Estimates, from a fitted model

# ML-estimated highest phonon frequency [cm⁻¹]
aluminum cesium gallium phosphide (Al3Cs3GaP5) | 471
Cs7AlOs3F22 | 665
Er-Tl-Au compound ErTlAu | 156
Ta0.3N0.7SiAs | 863
CaLu2CuC2O8 | 1538
potassium copper nitride (KCuN2) | 1551
Zr0.51Ti4.49Sn3 | 316
rubidium rhenium hydride (Rb2ReH9) | 2013